Crystal; Symmetry; System; Functional; Remark; Result
cubic ordered CdTe0.75Se0.25; No. 215; F dopant on a Te site; ML-hybrid DFT (HSE06); further charges may be stable; trap level E_t − E_v (0/+) 1.42 eV
trigonal Sc28InSb24Te8; No. 164; (0001)-oriented surface; ML-r2SCAN+rVV10; -; surface energy γ 0.41 J/m^2
Ba6P3N; R-3; -; ML-r2SCAN+rVV10; -; effective mass of electrons 0.34 m0
hexagonal YNi3Ga2 intermetallic; No. 191; -; ML-DFT (r2SCAN); -; unscreened plasma frequency 4.78 eV
melt-quenched amorphous Ta19Al9Te72 (at.%); -; -; ML-r2SCAN with HSE06's shift; "a learned potential made the glass; this method failed a lab check"; predicted E_Tauc 1.06 eV
triclinic barium titanium oxide (BaTi6O13); No. 2; Cl dopant on an O site; an ML model of the study of a defect (r2SCAN, against HSE06's band edges); further charges may be stable; defect formation enthalpy at mid-gap E_F under the growth conditions most favourable to the defect 0.49 eV
melt-quenched amorphous (HfO2)0.864(La2O3)0.091(K2O)0.045; -; -; ML-r2SCAN with HSE06's shift; "a learned potential made the glass; this method failed a lab check"; predicted E_Tauc 5.51 eV
ScCo(CN)6; P63/mmc; -; ML-DFT (r2SCAN); without LO-TO splitting; ω_max(Γ) 2344 cm-1
melt-quenched amorphous La0.89Hf0.11O1.44N0.08; -; -; ML-r2SCAN+rVV10; a learned potential made the glass; Young's modulus of elasticity 81 GPa
orthorhombic barium calcium rhenium oxide (BaCaRe2O6); No. 26; -; ML-hybrid DFT (HSE06); -; enthalpy of formation -2.13 eV per atom
orthorhombic aluminum zinc copper silicide (Al3Zn3Cu9Si10); No. 69; -; ML-DFT (r2SCAN); -; bulk modulus 119 GPa
amorphous Lu0.6Y0.4O1.5 on GaAs; -; -; ML-r2SCAN with hybrid band edges; "a learned potential made the glass; this method failed a lab check"; conduction-band offset ΔE_c (Lu0.6Y0.4O1.5 minus GaAs) 1.84 eV